# ML estimates for possibly hypothetical materials (not simulated directly)

## Si0.5Ge0.5/Si0.625Ge0.375 on Si(110)
ML-HSE06 + spin-orbit coupling results
remark: this method failed a lab check
conduction band offset ΔE_c (positive if lower in the first layer): -0.02 eV

## zinc-blende MgS, Sc on the Mg site, at the chemical potential limit most favorable to the defect
ML-r²SCAN with HSE06 band edges results
remark: further charges may be stable
formation energy (E_F = E_g/2): 0.01 eV

## orthorhombic Sr3GeO(010) on top of rhombohedral RbLaSe2(10-11)
ML-r²SCAN+rVV10 with HSE06 band edges results
valence band offset ΔE_v (positive if lower in the substrate): 2.81 eV

## tetragonal Ca14Ti8PbO32 (I-4m2, no. 119)
ML-PBE0 results
E_f: -3.11 eV per atom

## rhombohedral Hf10Ta2Ti3Ni4Rh6 (11-23) surface (R3m, no. 160)
ML-DFT (PBEsol) results
surface energy: 2.30 J m-2

## tetragonal TiGa2 (114) surface (I4_1/amd, no. 141)
ML-r2SCAN meta-GGA results
E_vac − E_F: 4.40 eV

## orthorhombic Mg2Hg3Au4S4O3 (P2_12_12_1, no. 19)
ML-r2SCAN meta-GGA results
effective mass of electrons: 0.47 mₑ

## monoclinic Cu3InTiS4 (P2_1/m, no. 11)
ML-r2SCAN meta-GGA results
lattice contribution to the thermal conductivity at 300 K (directional average, single isotope per element, r2SCAN + BTE): 0.54 W/m·K

## CuPd(110) on TiSi(110) (FeB structure)
ML-r²SCAN+rVV10 results
remark: this method failed a lab check
W_sep: 3.46 J m-2

## β-Al0.75In0.25GaO3–β-(In0.25Ga0.75)2O3 heterointerface (substrate: β-In0.5Ga1.5O3(010))
an ML model of a dielectric-dependent hybrid + spin-orbit coupling results
remark: this method failed a lab check
conduction band offset ΔE_c (positive if lower in the first layer): -0.84 eV

## tetragonal In2CS (P-4m2, no. 115)
ML-r²SCAN, from the Fermi surface results
mean plasma frequency: 1.15 eV

## triclinic Ca3Cr2Si3Hg3S16 (P-1, no. 2)
ML-r²SCAN+rVV10 results
static k value: 16.0

## orthorhombic La2AuScTe5 (Cmc2_1, no. 36)
ML-HSE06 hybrid DFT results
estimated energy gap: 0.44 eV

## Si0.47La0.41Ti0.12Ox glass
ML-r²SCAN+rVV10 results
remark: a learned potential made the glass
density ρ: 4.43 g/cc

## hexagonal TbAuSi (P6_3mc, no. 186)
ML-r2SCAN meta-GGA results
shear modulus: 59 GPa

## cubic ordered Hf0.75Zr0.25N (Pm-3m, no. 221)
ML-r2SCAN meta-GGA results
estimated energy gap: 0.00 eV

## bilayer NiBr2
ML-r²SCAN+rVV10 results
remark: this method failed a lab check
work of separation W_sep: 0.220 J m-2

## amorphous Fe46B33Si14Mo7
ML-r2SCAN meta-GGA results
remark: a learned potential made the glass; the modulus is about 15% above a fully relaxed glass's
modulus of elasticity: 211 GPa

## ML GaSe/RhTe2 interface
ML-r²SCAN+rVV10 with HSE06 band edges results
remark: this method failed a lab check
n-type Schottky barrier: 1.46 eV

## cubic CoAl(110)/orthorhombic Au2O3(110)
ML-r²SCAN+rVV10 results
remark: this method failed a lab check
W_sep: 4.62 J m-2

## Zn–Si–As–Se glass (24 at.% Zn, 32 at.% Si, 20 at.% As and 24 at.% Se)
ML-r2SCAN meta-GGA results
remark: a learned potential made the glass
low-frequency dielectric constant: 13.1

## tetragonal In6Ge4S25 (I-4, no. 82)
ML-HSE06 hybrid DFT results
estimated energy gap: 2.70 eV

## cubic Ir(111) contact to cubic MgSe(100)
ML-r²SCAN+rVV10 with HSE06 band edges results
remark: this method failed a lab check
n-type Schottky barrier: 0.51 eV

## film of VB2 on AlGaAs2(110)
ML-r2SCAN meta-GGA results
energy per unit interface area: 1.68 J m-2